{"formula": "Ca2CuIrO6", "sg": "P-1", "xc": "ML-vdW-DF-cx", "formation energy per atom [eV atom⁻¹]": -1.75}
{"formula": "BiAs3O9", "sg": "Pnma", "case": "neutral O vacancy, O-rich", "xc": "ML-r²SCAN", "formation energy E_f [eV]": 2.18}
{"formula": "rubidium magnesium sulfide (Rb2Mg6S7)", "sg": "No. 102", "xc": "ML-r2SCAN+rVV10", "bulk modulus [GPa]": 38.2}
{"formula": "Zr2SnSeO8", "sg": "No. 136", "xc": "ML-HSE06", "high-frequency dielectric constant": 4.67}
{"formula": "a-Ag0.12As0.46Se0.42", "xc": "ML-r2SCAN+rVV10", "remark": "a learned potential made the glass", "per-atom formation energy [eV atom⁻¹]": 0.02}
{"formula": "Nb5Rh4Zn", "sg": "P4/mmm", "xc": "ML-r²SCAN", "bulk modulus [GPa]": 217}
{"formula": "lanthanum aluminum selenide (La9Al5Se21)", "sg": "No. 146", "xc": "ML-r²SCAN", "low-frequency dielectric constant": 18.8}
{"formula": "VCoSi on AlGaN2(0001)", "xc": "ML-r²SCAN", "interfacial energy [J/m²]": 2.30}
{"formula": "Sr4Y5Ni2Te10Br6", "sg": "No. 123", "xc": "ML-r²SCAN", "bulk modulus [GPa]": 36.8}
{"formula": "CdGe(PO4)2", "sg": "No. 12", "xc": "ML-r2SCANh", "high-frequency dielectric constant": 2.93}
{"formula": "a-MgO-SiO2-CaO (27 mol% SiO2 and 27 mol% CaO, balance MgO)", "xc": "ML-r2SCAN+rVV10", "remark": "a learned potential made the glass", "per-atom formation energy [eV atom⁻¹]": -3.09}
{"formula": "Ni3Ga–AlP(110) interface", "xc": "ML-r²SCAN", "interfacial energy [J/m²]": 0.83}